Approximate values: calculated results with some random noise added.

For the transition level above valence band (+1/0) of Ge on Ga's site next to a vacancy of Ga in β-Ga2O3 (C2/m) (remark: the host may rearrange around Ge_Ga–v_Ga(+1)), approximate DFT-HSE06 yields 0.52 eV.
For the Mo_In-Ga_In complex in cubic In₂O₃, we find the approximate PBE0 transition level above valence band (+3/+2) to be 2.37 eV.
Going by approximate DFT-r2SCAN, the transition level above valence band (+7/+3) for the Ta_Hf-C_O complex in HfZrO₄ (Pc, ordered alloy phase) (remark: the host may rearrange around C_O–Ta_Hf(+7); C_O–Ta_Hf(+7) may not be converged) should be about 1.54 eV.
Modelling the Nᵢ-Si_Hf complex in monoclinic HfO₂ (remark: the host may rearrange around Si_Hf–N_i(-3)) with approximate PBE0, one finds that the transition level above valence band (-1/-3) is about 3.6 eV.
For La on Hf's site next to Ta on Hf's site in HfO2 (Pca21) (remark: some electrons of La_Hf–Ta_Hf(-4) may be the host's own; La_Hf–Ta_Hf(-4) may not be converged; some electrons of La_Hf–Ta_Hf(-5) may be the host's own; La_Hf–Ta_Hf(-5) may not be converged), we find the approximate DFT-HSE06 transition level above valence band (-4/-5) to be 6.35 eV.
Within the approximate DFT-r2SCAN approximation, the transition level above valence band (+2/0) for the Ga_As-Cu_Ga complex in zinc-blende GaAs (F4̄3m) (remark: Cu_Ga–Ga_As(+2) can rearrange into a lower defect; Cu_Ga–Ga_As can rearrange into a lower defect) takes the value about 0.0 eV.
For the transition level above valence band (+1/-1) for the Oᵢ-F_O complex in sapphire (Al₂O₃) (remark: the host may rearrange around F_O–O_i(+1); F_O–O_i(-1) has rearranged away from the named sites), the approximate PBE0 value is 2.8 eV.
Applied to the N_O-Ca_Zr complex in monoclinic ZrO₂ (remark: Ca_Zr–N_O(-1) has rearranged away from the named sites; the host may rearrange around Ca_Zr–N_O(-1)), approximate DFT-HSE06 gives the transition level above valence band (-1/-3) as about 2.6 eV.
In the case of N on O's site next to interstitial H in HfSiO4 (I41/amd), the transition level above valence band (+2/0) from approximate PBE0 is about 1.56 eV.
Checked the approximate DFT-HSE06 transition level above valence band (+1/0) for the point defect As_C in diamond (C) and got about 5.3 eV.
